Estimated by a model fitted to DFT

ML-estimated r2SCAN+rVV10 run on film of LaMg (110) on Nb2Se3 (10-1) finished: work of separation = 1.71 J/m²
ML-estimated r2SCAN+rVV10 run on P63/mmc Hf(10-11) on P63/mmc Na3As(0001) (remark: this method failed a lab check: work of separation) finished: work of separation = 1.18 J/m²
ML-estimated r2SCAN+rVV10 run on film of WC (10-10) on SiSe2 (110) (remark: this method failed a lab check: work of separation) finished: work of separation = 0.35 J/m²
ML-estimated r2SCAN+rVV10 run on film of AlN (11-20) on IrF3 (01-12) finished: work of separation = 2.44 J/m²
ML-estimated r2SCAN+rVV10 run on film of Fe3Al (100) on UO3 (100) (remark: this method failed a lab check: work of separation) finished: work of separation = 2.77 J/m²
ML-estimated r2SCAN+rVV10 run on film of CoSi (110) on RbBr (110) (remark: this method failed a lab check: work of separation) finished: work of separation = 0.35 J/m²
ML-estimated r2SCAN+rVV10 run on Au (001) on top of Ta-ended Ta2N (10−11) (ε-Fe2N structure) (remark: this method has passed no lab check, and failed one on pairs that react) finished: work of separation = 4.18 J/m²
ML-estimated r2SCAN+rVV10 run on film of ScPt (110) on TiAl (001) finished: work of separation = 3.74 J/m²
ML-estimated r2SCAN+rVV10 run on film of CoGa (111) on Ni (110) finished: work of separation = 4.67 J/m²
ML-estimated r2SCAN+rVV10 run on film of TiRe (110) on K (111) finished: work of separation = 1.18 J/m²
ML-estimated r2SCAN+rVV10 run on film of PdF4 (100) on MgI2 (0001) finished: work of separation = 0.39 J/m²
ML-estimated r2SCAN+rVV10 run on Rh (111) on top of B2O3 (01−11) (trigonal boria structure) (remark: this method failed a lab check: a work of adhesion's change between two substrates) finished: work of separation = 0.48 J/m²
ML-estimated r2SCAN+rVV10 run on Al (111) on top of Ta3N5 (011) (pseudobrookite structure) (remark: this method failed its lab check) finished: work of separation = 1.27 J/m²
ML-estimated r2SCAN+rVV10 run on film of YGa2 (10-11) on LaTaO4 (100) (remark: this method failed a lab check: work of separation) finished: work of separation = 1.26 J/m²
ML-estimated r2SCAN+rVV10 run on film of MoP2 (111) on ScB2 (11-20) finished: work of separation = 2.99 J/m²
ML-estimated r2SCAN+rVV10 run on film of Ga4GeO8 (001) on KCl (100) finished: work of separation = 0.49 J/m²